Estimates, from a fitted model

Columns: ML-estimated highest optical phonon frequency [meV]; ML-estimated volume per atom [Å³]
O$_5$Ge$_3$B: 140 14.10
SiWO$_4$: 120 10.67
Nd$_3$ReB$_7$: 110 12.83
Mg$_{0.96}$Cu$_{0.04}$F$_2$: 67 10.87
CaGd2O4: 77 14.41
Na$_3$Al$_2$P$_3$Se$_{11}$: 62 26.2
Ta$_3$Br$_8$: 35 26.7
LiYSe2: 32 23.3
In0.6Sn0.4Te: 17 31.5
Li$_2$Er$_2$Cu$_2$Ge$_3$: 44 16.94
Ho2S4Sr: 39 24.0
TeKSe$_3$: 29 31.3
Ca$_2$RhAsO$_6$: 96 11.02
Cr$_{0.1}$Cu$_3$S$_{0.9}$O$_{0.396}$: 61 14.08
NaSiNO: 130 11.78
MnFe(VTe$_4$)$_2$: 34 25.5